ML-r2SCAN+rVV10 with HSE06 band edges gives a Zn(0001) coating on LaGaO3(010) (orthorhombic perovskite structure) an Ec − EF at the interface of 2.33 eV.
ML-r2SCAN meta-GGA predicts that PtSi on CdTe(001) has an interfacial energy σ of 0.76 J/m2.
ML-r2SCAN meta-GGA predicts that Pa2O5 (space group P2_12_12_1) (remark: without LO-TO splitting) has a highest Γ-point phonon frequency of 739 cm-1.
ML-GGA-PBEsol gives TlNa2Te2 (space group I4/mmm) a formation energy per atom of -0.54 eV per atom.
an ML model of a dielectric-dependent hybrid+SOC gives a β-AlGaO3/β-Al0.75In0.5Ga0.75O3 heterostructure on a (010) β-Ga2O3 substrate (remark: this method failed a lab check) a band offset VBM(first layer) − VBM(second layer) of -0.05 eV.
ML-HSE06+SOC gives a Ge0.9375Sn0.0625/Si0.40625Ge0.5Sn0.09375 heterostructure on a (001) GaAs substrate (remark: this method failed a lab check) a band offset VBM(first layer) − VBM(second layer) of 0.32 eV.
ML-r2SCAN meta-GGA predicts that the Ca–Nb exchange defect in Ca2Nb2O7 (space group P2_1) (charge: 0) has an energy cost of swapping two nearby atoms of 2.29 eV.
ML-r2SCAN+D3 predicts that glassy SiSbSeS (atomic ratio Si:Sb:Se:S = 26:4:19:51) (remark: a learned potential made the glass) has a form. energy of -0.48 eV per atom.
ML-r2SCAN meta-GGA gives BaHgHf7O16 (space group R3) a hole effective mass of 5.0 m0.
ML-r2SCAN meta-GGA predicts that glassy Ta14.2Ga12Y11.2O46.9N15.6 (remark: a learned potential made the glass) has a form. energy of -2.49 eV per atom.
ML-r2SCAN meta-GGA predicts that the (0001) surface plane of Sc2Co3Pd (space group R-3m) has a WF of 3.24 eV.
ML-r2SCAN+rVV10 predicts that glassy GeAsSe (atomic ratio Ge:As:Se = 28:40:32) (remark: a learned potential made the glass) has a ρ of 4.67 g/cm3.
ML-r2SCAN+rVV10 with HSE06 band edges gives TiSi(110) on top of BaSe(100) (remark: this method failed a lab check) an Ec − EF at the interface of 0.70 eV.
ML-RPBE gives the (001) surface of CrSCl (space group Pmmn) an Ead of H using RPBE of 0.94 eV.
ML-r2SCAN meta-GGA predicts that HfO2 with a Tl3Cu metal gate (remark: a learned potential made the glass) has an unrelaxed work of adhesion of 0.31 J/m2.
ML-r2SCAN+rVV10 predicts that glassy Si19.8Al12.3Y4O64 (remark: a learned potential made the glass) has an E-modulus of 86 GPa.